Estimates from a network trained on simulations for materials that may not exist.

[ML-r²SCAN+rVV10] cubic C(111) covered by hexagonal Si3N4(0001), fit 2 (remark: this method failed a lab check): W_sep = 5.08 J m⁻²